Surrogate-model predictions

Calculations on YSi (111) (Cmcm) grown on SrMg2N2 (10-11) (P-3m1) with ML-estimated r2SCAN+rVV10 (remark: this method failed a lab check: work of separation) yield a work of separation per unit area of 0.98 J/m². With ML-estimated r2SCAN+rVV10, we obtain for AlN (0001)B (P63mc) grown on B6P (0001) (R-3m) a work of separation per unit area of 5.17 J/m². Calculations on Pt (111) in contact with Na2O (110) with ML-estimated r2SCAN+rVV10 (remark: this method failed a lab check: a work of adhesion's change between two substrates) yield an interface separation energy of 1.3 J/m². Calculations on Fm-3m LaSe(100) on P-3m1 Mg3Sb2(01-11) with ML-estimated r2SCAN+rVV10 (remark: this method failed a lab check: work of separation) yield a work of separation per unit area of 0.7 J/m². Calculations on Fd-3m YPt2(110) on Pm-3m ZrIr3(100) with ML-estimated r2SCAN+rVV10 yield a work of separation per unit area of 3.81 J/m². Calculations on Fm-3m Cu(110) on I41/a SrMoO4(112) with ML-estimated r2SCAN+rVV10 (remark: this method failed a lab check: work of separation) yield a work of separation per unit area of 0.86 J/m². Calculations on Nb3Sn (110) (Pm-3n) grown on TlAlF4 (001) (P4/mmm) with ML-estimated r2SCAN+rVV10 (remark: this method failed a lab check: work of separation) yield a work of separation per unit area of 1.11 J/m². With ML-estimated r2SCAN+rVV10, we obtain for TiNiSn (100) (F-43m) grown on Cu3TaTe4 (100) (P-43m) a work of separation per unit area of 1.84 J/m².